Surrogate-model predictions

Crystal  Theory  Remark  Result
cubic Co(100)/orthorhombic PbO(100)  surrogate r2SCAN+rVV10  this method failed a lab check: work of separation  work per unit area to separate the interface into two free surfaces 0.9 J m-2
tetragonal NbPd3(112)/cubic BeS(110)  surrogate r2SCAN+rVV10  this method failed a lab check: work of separation  work per unit area to separate the interface into two free surfaces 1.5 J m-2
Fm-3m Al(110) on P63/mmc LiO(11-20)  surrogate r2SCAN+rVV10  this method failed a lab check: work of separation  work per unit area to separate the interface into two free surfaces 5.6 J m-2
P63/mmc MnBi(10-10) on P42/mnm RuIn3(101)  surrogate r2SCAN+rVV10  this method failed a lab check: work of separation  work per unit area to separate the interface into two free surfaces 1.6 J m-2
cubic TiRu(100)/cubic Co(111)  surrogate r2SCAN+rVV10  -  work per unit area to separate the interface into two free surfaces 4.6 J m-2
CuZn(110) on VSi-ended V3Si(001) (A15 structure)  surrogate r2SCAN+rVV10  this method has passed no lab check, and failed one on pairs that react  reversible work per unit area to separate the interface into two free surfaces 3.6 J m-2
tetragonal CoPt(101)/cubic ScB12(111)  surrogate r2SCAN+rVV10  -  work per unit area to separate the interface into two free surfaces 5 J m-2
P-3m1 Ge2Sb2Te5(0001) on Fm-3m MnS(100)  surrogate r2SCAN+rVV10  -  work per unit area to separate the interface into two free surfaces 0.4 J m-2
hexagonal NiAs(10-10)/orthorhombic MgNb2O6(010)  surrogate r2SCAN+rVV10  this method failed a lab check: work of separation  work per unit area to separate the interface into two free surfaces 0.5 J m-2
orthorhombic PdGe(011)/cubic PrPt2(100)  surrogate r2SCAN+rVV10  -  work per unit area to separate the interface into two free surfaces 2.8 J m-2
W(111) [Im-3m]/monoclinic Ni3Sn4(20-1)  surrogate r2SCAN+rVV10  -  work per unit area to separate the interface into two free surfaces 3.6 J m-2
C2/m SrBi2O4(100) on P42/mnm GeO2(100)  surrogate r2SCAN+rVV10  -  work per unit area to separate the interface into two free surfaces 0.3 J m-2
cubic TiRe(111)/rhombohedral B13C2(0001)  surrogate r2SCAN+rVV10  -  work per unit area to separate the interface into two free surfaces 5.9 J m-2
Pm-3m CoAl(100) on Fm-3m Pd(110)  surrogate r2SCAN+rVV10  -  work per unit area to separate the interface into two free surfaces 4.8 J m-2
I4/mcm Hf2Ge(101) on Pm-3m Sr3SnO(100)  surrogate r2SCAN+rVV10  -  work per unit area to separate the interface into two free surfaces 1.6 J m-2
tetragonal CaO2(001)/tetragonal AgTaF6(001)  surrogate r2SCAN+rVV10  -  work per unit area to separate the interface into two free surfaces 0.5 J m-2
cubic Fe(110)/tetragonal WSi2(110)  surrogate r2SCAN+rVV10  -  work per unit area to separate the interface into two free surfaces 4.7 J m-2
hexagonal MoP(10-10)/tetragonal CdSnP2(110)  surrogate r2SCAN+rVV10  this method failed a lab check: work of separation  work per unit area to separate the interface into two free surfaces 1.2 J m-2
hexagonal WC(10-10)/orthorhombic NiSb2(101)  surrogate r2SCAN+rVV10  -  work per unit area to separate the interface into two free surfaces 2.2 J m-2
hexagonal Lu(0001)/trigonal Pd3P2S8(0001)  surrogate r2SCAN+rVV10  this method failed a lab check: work of separation  work per unit area to separate the interface into two free surfaces 3.3 J m-2
cubic MgIn2S4(100)/orthorhombic CoAsS(010)  surrogate r2SCAN+rVV10  -  work per unit area to separate the interface into two free surfaces 0.7 J m-2
CoAl(110) in contact with PdCoO2(01−12)  surrogate r2SCAN+rVV10  this method has passed no lab check, and failed one on pairs that react  reversible work per unit area to separate the interface into two free surfaces 2.7 J m-2
hexagonal Ti3SiC2(0001)/hexagonal Nb5N6(0001)  surrogate r2SCAN+rVV10  -  work per unit area to separate the interface into two free surfaces 2.7 J m-2